- GaRhO3 in R-3c: ML-r²SCAN max. phononic bandgap width 33 1/cm
- Na3PSe2SO in P1: ML-r²SCAN max. phononic bandgap width 330 1/cm